A fitted model's guesses for materials that may not exist:

ML-r2SCAN meta-GGA run on Rb4MoSe5 (No. 1) finished: estimated bandgap = 0.56 eV
ML-r2SCAN+rVV10 run on Cs10Cd2PBr17 (Pc), (010) surface finished: γ_surf = 0.21 J m⁻²
ML-r2SCAN+rVV10 on a learned potential's paths run on AlPO4 (Cc), O migration by the vacancy mechanism, charge: -2, path: the easiest finished: migration barrier = 0.86 eV
ML-r2SCAN meta-GGA run on glassy 51.8Sc2O3-30Y2O3-18.2SiO2 (mol%) (remark: a learned potential made the glass) finished: formation energy per atom = -3.47 eV/atom
ML-r2SCAN meta-GGA run on crystalline W3VC4 on an amorphous HfSiO4 substrate, interfacial oxygen 2 nm⁻² (remark: a learned potential made the glass) finished: ideal work of separation with unrelaxed surfaces = 1.54 J m⁻²
ML-r2SCAN+rVV10 with HSE06 band edges run on Ba3GaAs3 (No. 64), substitutional germanium impurity at the arsenic site, Δμ at the growth limit of lowest defect ΔHf (remark: further charges may be stable) finished: defect formation energy at mid-gap = 0.96 eV
ML-r2SCAN+U run on Y18MgMo5O36 (No. 143), (12-30) surface finished: γ_surf = 1.31 J m⁻²
ML-r2SCAN meta-GGA run on La8Pd4CN7 (C2221) finished: bulk modulus K = 116 GPa